Machine-learning estimates, not calculations

Formula	Symmetry	System	Method	Result
zinc-blende CdTe	-	nearest-neighbor pair of Mg in place of one Cd atom and I in place of one Te atom	estimated HSE06	charge-conserving binding energy for I_Te(+1) + Mg_Cd(0) → I_Te–Mg_Cd(+1) 0.15 eV
wurtzite GaN	-	1NN complex of the O-on-N substitution with a single Ga interstitial	ML-estimated HSE06	binding energy of the 0 complex 0.82 eV
α-quartz SiO2	-	substitutional aluminum on the silicon sublattice next to an iron atom at an interstitial site	ML-estimated HSE06	binding energy (positive if they attract) (between neutral defects) 4.44 eV
bromellite (BeO)	-	nearest-neighbour pair of one Cl atom in an interstitial position and the H interstitial	ML-HSE06	binding energy at E_F = the valence band's top -0.66 eV
HfZrO4	Pc	Ta at a Zr site beside substitutional As on the Zr sublattice, an ordered alloy	ML-estimated HSE06	binding energy (Fermi level at mid-gap) 0.14 eV
β-Ga2O3	-	chlorine replacing an oxygen atom paired with interstitial manganese	surrogate HSE06	neutral-state association energy -0.09 eV
zinc-blende GaAs	-	complex of Mg at a Ga site and Mo at a Ga site	surrogate HSE06	binding energy (positive if they attract) (Mg_Ga(-1) + Mo_Ga(0) → Mg_Ga–Mo_Ga(-1)) 0.09 eV
Cu2O	Pn-3m	nearest-neighbor pair of C on the Cu site and Al at a Cu site	ML-estimated HSE06	binding energy with the Fermi level at the valence band's top -0.77 eV
diamond-cubic Ge	Fd-3m	one As atom in place of a host Ge atom adjacent to one Fe atom in an interstitial position	ML-estimated HSE06	binding energy for As_Ge(+1) + Fe_i(+1) → As_Ge–Fe_i(+2) -0.28 eV
rutile SnO2	P42/mnm	C_O-Ni_i pair	ML-estimated HSE06	binding energy, neutral complex from neutral partners 2.24 eV
3C-SiC	F-43m	P on C's site next to vanadium (V, which isn't a vacancy) on C's site	ML-estimated DFT-HSE06	binding energy (positive if they attract) (Fermi level at mid-gap) -0.31 eV
zinc-blende SiGe	-	C at a site normally held by Ge in the first coordination shell of substitutional As on the Si site, an ordered alloy	ML-HSE06	pair binding energy at total charge +1 -0.25 eV
m-ZrO2	-	complex of the W-on-Zr substitution and F at an interstitial site at nearest-neighbour separation	estimated HSE06	charge-neutral pair binding energy 2.6 eV
wurtzite ZnO	P63mc	nearest-neighbour configuration of C at a site normally held by Zn and a single Mg atom replacing Zn	surrogate HSE06	neutral binding energy 0.24 eV
monoclinic HfO2	P21/c	nearest-neighbour pair of interstitial Na and one Al atom in place of a host Hf atom	estimated HSE06	charge-conserving binding energy for Al_Hf(0) + Na_i(+1) → Al_Hf–Na_i(+1) 0.84 eV
zinc-blende ZnSe	F-43m	first-neighbour pair formed by B substituting for Zn and Li at an interstitial site	ML-estimated HSE06	binding energy (positive if they attract) (B_Zn(+1) + Li_i(+1) → B_Zn–Li_i(+2)) -0.28 eV
α-quartz GeO2	P3121	Al on the Ge site paired with C in place of one O atom	estimated HSE06	complex binding energy, Al_Ge(-1) + C_O(+2) → Al_Ge–C_O(+1) 2.2 eV
InGaZnO4	P2/m	interstitial F atom as a nearest neighbour of Mg on the In sublattice, an ordered alloy	ML-estimated HSE06	binding energy (attraction positive) for Mg_In(-1) + F_i(-1) → Mg_In–F_i(-2) -0.19 eV
wurtzite AlN	-	1NN complex of a vacant N site with a single Ag atom replacing Al	ML-predicted HSE06	stabilization energy of the pair in Ag_Al(-2) + v_N(0) → Ag_Al–v_N(-2) 1.8 eV
corundum (Al2O3)	-	single Nb atom replacing Al directly beside F on the O sublattice	ML-estimated HSE06	Fermi-level-dependent binding energy at the conduction band's bottom 2.34 eV
zircon (ZrSiO4)	-	substitutional Zn on the Zr sublattice beside As replacing an O atom	surrogate HSE06	pair binding energy (As_O(+3) + Zn_Zr(-2) → As_O–Zn_Zr(+1)) 3.66 eV
B1 MgO	-	Sn_Mg substitutional defect directly beside substitutional Ba on the Mg site	ML-HSE06	energy gain upon Ba_Mg(0) + Sn_Mg(0) → Ba_Mg–Sn_Mg(0) 0.19 eV
diamond cubic Si	Fd-3m	Bi at a substitutional site complexed with a vanadium interstitial defect	ML-predicted HSE06 hybrid DFT	complex binding energy (isolated defects minus complex) for Bi_Si⁺¹ + vanadium_i⁺¹ -> (Bi_Si-vanadium_i)⁺² -0.15 eV
CuAu-I ordered InGaAs2	-	interstitial Be atom immediately neighbouring F on the As sublattice, an ordered alloy	ML-estimated HSE06	charge-conserving binding energy for F_As(0) + Be_i(+2) → F_As–Be_i(+2) 0.83 eV
rhombohedral LaAlO3	-	Hf on La's site next to Zr on Al's site	surrogate HSE06	fixed-charge binding energy (q = +2) 0.1 eV
zinc-blende GaSb	-	V_Ga-Co_i complex	ML-HSE06	binding energy (positive if they attract) (Fermi level at the conduction band's bottom) 1.13 eV
bixbyite In2O3	-	P on In's site next to interstitial Ni	ML-HSE06	binding energy (positive if they attract) (P_In(0) + Ni_i(0) → P_In–Ni_i(0)) 1.23 eV
h-BN	P63/mmc	one N atom in place of a host B atom as a nearest neighbour of K at an interstitial site	ML-predicted HSE06	binding energy evaluated at the valence band's top -1.05 eV
2H-MoS2	P63/mmc	Y on the Mo site beside substitutional Ta on the Mo sublattice	ML-predicted HSE06	pair binding energy for a Fermi level at mid-gap -0.54 eV
bulk 2H-WSe2	-	phosphorus on the tungsten site next to titanium at a tungsten site	surrogate HSE06	energy gain upon P_W(-1) + Ti_W(-2) → P_W–Ti_W(-3) -0.72 eV
hexagonal La2O3	-	P-on-La substitution paired with a single Zr atom replacing La at nearest-neighbour distance	estimated HSE06	binding energy (positive if they attract) (between neutral defects) 0.63 eV
fluorite CeO2	-	Sc on Ce's site next to interstitial Fe	ML-predicted HSE06	binding energy associated with Sc_Ce(-1) + Fe_i(+4) → Sc_Ce–Fe_i(+3) 1.47 eV